Machine-learning estimates, not calculations

| compound | theory | remark | result |
|---|---|---|---|
| P6/mmm MgB2(10-11) on Pm-3m TiRu(110) | ML-estimated r2SCAN+rVV10 | - | work per unit area to separate the interface into two free surfaces 4.14 J/m² |
| film of Im3̄m K(111) on P6₃/mmc AgCoO₂(0001) | ML-estimated r2SCAN+rVV10 | this method failed a lab check: work of separation | work per unit area to separate the interface into two free surfaces 2.19 J/m² |
| Fd-3m ZnAl2S4(110) on I-42d SiO2(100) | ML-estimated r2SCAN+rVV10 | - | work per unit area to separate the interface into two free surfaces 2.02 J/m² |
| Sb(0001)–YSi(111) (CrB type) interface | ML-estimated r2SCAN+rVV10 | this method has passed no lab check, and failed one on pairs that react | reversible work per unit area to separate the interface into two free surfaces 0.86 J/m² |
| film of Fm3̄m TiN(100) on P2/c ZnWO₄(010) | ML-estimated r2SCAN+rVV10 | this method failed a lab check: work of separation | work per unit area to separate the interface into two free surfaces 0.96 J/m² |
| P-62m Yb3Si5(10-11) on I-42d AgGaSe2(101) | ML-estimated r2SCAN+rVV10 | this method failed a lab check: work of separation | work per unit area to separate the interface into two free surfaces 1.48 J/m² |
| film of P6₃/mmc PtSb(101̄0) on P6̄m2 NbN(101̄1) | ML-estimated r2SCAN+rVV10 | - | work per unit area to separate the interface into two free surfaces 2.29 J/m² |
| film of Fm3̄m YH₂(111) on Pmmn RuB₂(110) | ML-estimated r2SCAN+rVV10 | - | work per unit area to separate the interface into two free surfaces 2.58 J/m² |
| film of Fm3̄m La(111) on P3̄m1 SnSe₂(0001) | ML-estimated r2SCAN+rVV10 | this method failed a lab check: work of separation | work per unit area to separate the interface into two free surfaces 3.13 J/m² |
| Pnma FeB(110) on Fd-3m MgRh2O4(110) | ML-estimated r2SCAN+rVV10 | this method failed a lab check: work of separation | work per unit area to separate the interface into two free surfaces 3.23 J/m² |
| film of Cmcm ScSi(010) on P4₂/mmc PtS(112) | ML-estimated r2SCAN+rVV10 | this method failed a lab check: work of separation | work per unit area to separate the interface into two free surfaces 2.91 J/m² |
| film of Fd3̄m TiW(100) [bcc (100)] on I4/mmm Pt₂Si(100) | ML-estimated r2SCAN+rVV10 | - | work per unit area to separate the interface into two free surfaces 4.18 J/m² |